Throughout this document, values are a machine-learned model's estimates of what the named functional would produce, not calculations or measurements. Some random noise has been added.

With the ML-HSE06 functional, the defect-pair binding energy for Br at a site normally held by O paired with a single Bi atom replacing O at nearest-neighbour distance in α-Al2O3 (remark: all defects neutral) works out to 3.80 eV.
In this work, the binding energy (drop in energy from two distant neutral defects to one neutral pair) for an extra O atom between lattice sites next to C at a site normally held by Hf in HfO2 (Pca21) at the ML-HSE06 level is 0.15 eV.
Using ML-HSE06, we find that the defect-defect binding energy for a defect pair in rock-salt MgO with the Sc-on-Mg substitution next to the Pt_i defect (remark: all defects neutral) is about 1.7 eV.
This section concerns Au at an interstitial site at an interface site in the YSi (CrB type)/Ge(001) stack (remark: an idealized interface), whose segregation energy (best interface site versus semiconductor bulk, negative values favour pile-up) in ML-r2SCAN is -2.7 eV.
For the Nb_i defect trapped by a vacancy whose nearest neighbours include two Zn in silicon, the ML-HSE06 sequential binding energy (energy with which the preformed neutral cluster holds one further neutral interstitial) is 2.27 eV.
ML-HSE06 predicts the binding energy (drop in energy from two distant neutral defects to one neutral pair) for a complex of substitutional Mo and the Mo interstitial at nearest-neighbour separation in germanium to be 2.3 eV.
For NbB(111) (CrB structure) coated with Mo(110), with H at 0.60 monolayer coverage at the boundary (remark: not checked against measurements), the relaxed adhesion energy (work per area to split the interface, minimized over which surface keeps the impurity) expected from ML-r2SCAN is 3.21 J/m2.
Using ML-r2SCAN, we find that the separation energy per unit area (after relaxation, impurity kept on the side that minimizes the energy) for the Mo(110)/Ru-ended caesium chloride-type RuSi(111) junction incorporating C at a dose of 3.4e14 cm^-2 (remark: not checked against measurements) is 3.4 J/m².
Based on ML-r2SCAN, the relaxed separation work for CoAl(110) in contact with B-ended ScB2(0001) (aluminium diboride structure) across an interface containing an amount of S equivalent to 0.75 ML (remark: not checked against measurements) is estimated at 2.2 J/m².
